At the ML-r2SCAN+rVV10 with HSE06 band edges level, Al replacing Zn (Al_{Zn}) in Zn₃TeSe₂ (Cc) (growth conditions giving the lowest defect formation energy) (remark: further charges may be stable) shows a formation energy (charge 0, Fermi level at VBM) of 1.20 eV.